Machine-learning estimates

compound; symmetry; functional; Young's modulus of elasticity [GPa]
SrMgFe4In2; R-3m; ML-DFT-r2SCAN; 75
Os2MnAl; Fm-3m; ML-DFT-r2SCAN; 389
Al4Cr4Re4IrRh3; F-43m; ML-DFT-r2SCAN; 306
SnCoPtS4; P213; ML-DFT-r2SCAN; 83
K₂SiAu₂; No. 71; ML-DFT-PBEsol; 34.4
PtAuSe₄; No. 10; ML-DFT-r2SCAN; 59
SrCoInS₄; No. 125; ML-DFT-r2SCAN; 49.3
AlONiZn; No. 216; ML-DFT-r2SCAN; 129
In2IrO5; Cc; ML-DFT-r2SCAN; 180
La₂Y₂Ag₆Pd₃; No. 10; ML-r²SCAN+rVV10; 72
Zn₃Ga₂GeSe₄S₄; No. 81; ML-r²SCAN+rVV10; 72
K3Ca4Y8Cu3S2O2; Imm2; ML-DFT-r2SCAN; 48.6